1L-arsenene supported on Cd(10-10) | ML-r2SCAN+rVV10 | unrelaxed work of adhesion 0.39 J/m2
Mg3GeO4F2 (Pnma) | ML-HSE06 | ε∞ 2.56
hexagonal GaN(10-10) with a tetragonal GeO2(100) overlayer | ML-r2SCAN+rVV10 (remark: this method failed a lab check) | interface separation energy 0.94 J/m2
WIr3/Ge(111) | ML-r2SCAN | interfacial energy 1.09 J/m2
CaNi2MoN4 (Pmn2_1) | ML-HSE06 | ε∞ 7.22
ZrBaSe4 (C2/m) | ML-r2SCAN+rVV10 | bulk elastic modulus 40.2 GPa
Sr5Si2Ge (I4/mcm) | ML-r2SCAN | predicted E_gap 0.00 eV
TiGe7O16 (P2), O migration by the vacancy mechanism, charge: 2, path: the easiest | ML-r2SCAN on a learned potential's paths | migration barrier Em 1.14 eV
4H SiC(10-10)/rhombohedral Ge4As2Te7(0001) junction | ML-r2SCAN+rVV10 with HSE06 band edges | ΔEv (film relative to the substrate) -1.57 eV
NiF2(110) surface (P4_2/mnm), from the bulk band edges | ML-HSE06 | ionization potential (IP) 9.63 eV
amorphous Ge14Sb17Sn13Se56 | ML-r2SCAN+rVV10 (remark: a learned potential made the glass) | energy of formation ΔEf -0.22 eV per atom
ScGaSb2 (P2/m), (10-2) surface | ML-r2SCAN+rVV10 | work function Φ 4.56 eV
AgMg2AlSe4 (I-42m), F on Se's site, in the growth that favours it most | ML-r2SCAN+rVV10 with HSE06 band edges (remark: further charges may be stable) | midgap formation energy 1.99 eV
ZrZnPt (P63/mmc), (11-20) surface | an ML model of the study of adsorption in HSE06+D4 (starting from r2SCAN+rVV10's structures) | adsorption energy of sulfur from HSE06 with the D4 dispersion correction -2.86 eV
crystalline Ti3Hf on an amorphous HfO2 substrate | ML-r2SCAN (remark: a learned potential made the glass; this method failed a lab check) | effective work function 3.59 eV
amorphous Se90Y10 oxide | an ML model of a learned potential | mass density (ρ) 3.78 g/cm3